Predictions of a model fitted to DFT for real and hypothetical materials (not calculations):

We ran ML-r2SCAN+rVV10 on hafnium silicon oxynitride glass (Si/(Hf+Si) = 0.48, N/(N+O) = 0.12) (remark: a learned potential made the glass) and found that its bond length averaged over all bonds is 1.933 Å.

When amorphous Hf88Al12 oxynitride with 25% N is calculated with ML-r2SCAN+rVV10 (remark: a learned potential made the glass), the bond length averaged over all bonds is 2.097 Å.

When Zn0.37Zr0.32Sn0.2Ga0.11O1.575 glass is calculated with ML-r2SCAN+rVV10 (remark: a learned potential made the glass), the bond length averaged over all bonds is 2.053 Å.

When Ti0.85Pb0.08W0.07O1.99 glass is calculated with ML-r2SCAN+rVV10 (remark: a learned potential made the glass), the bond length averaged over all bonds is 2.002 Å.

When Si0.76Al0.17Ba0.07O1.85 glass is calculated with ML-r2SCAN+rVV10 (remark: a learned potential made the glass), the bond length averaged over all bonds is 1.796 Å.

We ran ML-r2SCAN+rVV10 on amorphous As45Nb8Te47 (remark: a learned potential made the glass) and found that its bond length averaged over all bonds is 2.619 Å.

When Al0.4Si0.31Sn0.29O1.8 glass is calculated with ML-r2SCAN+rVV10 (remark: a learned potential made the glass), the bond length averaged over all bonds is 1.847 Å.

We ran ML-r2SCAN+rVV10 on amorphous Si27Ge8Se65 (remark: a learned potential made the glass) and found that its bond length averaged over all bonds is 2.319 Å.

We ran ML-r2SCAN+rVV10 on amorphous Ta54Ge46 oxide (remark: a learned potential made the glass) and found that its bond length averaged over all bonds is 1.872 Å.

When Ge0.27Te0.64Se0.09 glass is calculated with ML-r2SCAN+rVV10 (remark: a learned potential made the glass), the bond length averaged over all bonds is 2.646 Å.

When glassy Mo0.73W0.22Ga0.05 is calculated with ML-r²SCAN (remark: a learned potential made the glass), the bond length averaged over all bonds is 2.882 Å.

We ran ML-r²SCAN on amorphous Ni72Si11Ti17 (remark: a learned potential made the glass) and found that its bond length averaged over all bonds is 2.532 Å.

We ran ML-r2SCAN+rVV10 on Hf0.37Te0.63 glass (remark: a learned potential made the glass) and found that its bond length averaged over all bonds is 2.782 Å.

We ran ML-r2SCAN+rVV10 on La0.61Ti0.3Ba0.09O1.605 glass (remark: a learned potential made the glass) and found that its bond length averaged over all bonds is 2.382 Å.

When In0.55Zn0.27Sn0.18O1.45 glass is calculated with ML-r2SCAN+rVV10 (remark: a learned potential made the glass), the bond length averaged over all bonds is 2.106 Å.

When hafnium strontium oxynitride glass (Sr/(Hf+Sr) = 0.05, N/(N+O) = 0.54) is calculated with ML-r2SCAN+rVV10 (remark: a learned potential made the glass), the bond length averaged over all bonds is 2.169 Å.

When Sn0.4Si0.33Ta0.27O2.135 glass is calculated with ML-r2SCAN+rVV10 (remark: a learned potential made the glass), the bond length averaged over all bonds is 1.912 Å.

When amorphous O49W21Ca17Cu13 is calculated with ML-r²SCAN (remark: a learned potential made the glass), the bond length averaged over all bonds is 2.352 Å.

When As0.09Sb0.27P0.18Se0.46 glass is calculated with ML-r2SCAN+rVV10 (remark: a learned potential made the glass), the bond length averaged over all bonds is 2.534 Å.

When Al0.52Si0.37Bi0.11O1.685 glass is calculated with ML-r2SCAN+rVV10 (remark: a learned potential made the glass), the bond length averaged over all bonds is 1.808 Å.

We ran ML-r2SCAN+rVV10 on Ga0.09Ge0.07Se0.84 glass (remark: a learned potential made the glass) and found that its bond length averaged over all bonds is 2.384 Å.

When Hf0.68Ti0.27Mg0.05O1.95 glass is calculated with ML-r2SCAN+rVV10 (remark: a learned potential made the glass), the bond length averaged over all bonds is 2.063 Å.

When amorphous Si53B34Al9Sr4 oxide is calculated with ML-r2SCAN+rVV10 (remark: a learned potential made the glass), the bond length averaged over all bonds is 1.633 Å.

When Fe0.72B0.11N0.17 glass is calculated with ML-r²SCAN (remark: a learned potential made the glass), the bond length averaged over all bonds is 2.441 Å.

We ran ML-r2SCAN+rVV10 on Ge0.1As0.28S0.62 glass (remark: a learned potential made the glass) and found that its bond length averaged over all bonds is 2.267 Å.

When Ta0.61Si0.24Hf0.15O2.305 glass is calculated with ML-r2SCAN+rVV10 (remark: a learned potential made the glass), the bond length averaged over all bonds is 1.911 Å.

We ran ML-r2SCAN+rVV10 on Sr0.15Te0.61S0.24 glass (remark: a learned potential made the glass) and found that its bond length averaged over all bonds is 2.743 Å.

When Nb0.93Hf0.07O2.46 glass is calculated with ML-r2SCAN+rVV10 (remark: a learned potential made the glass), the bond length averaged over all bonds is 1.969 Å.

When Ta0.63Hf0.19Lu0.18O2.225 glass is calculated with ML-r2SCAN+rVV10 (remark: a learned potential made the glass), the bond length averaged over all bonds is 2.053 Å.

We ran ML-r2SCAN+rVV10 on Ta0.03Te0.8Se0.17 glass (remark: a learned potential made the glass) and found that its bond length averaged over all bonds is 2.759 Å.

We ran ML-r2SCAN+rVV10 on In0.87Si0.13O1.57 glass (remark: a learned potential made the glass) and found that its bond length averaged over all bonds is 2.108 Å.

When H-B-Si glass (37 at.% B and 5 at.% Si, balance H, mass density 2.459 g cm⁻³) is calculated with ML-r2SCAN+rVV10 (remark: a learned potential made the glass), the bond length averaged over all bonds is 1.743 Å.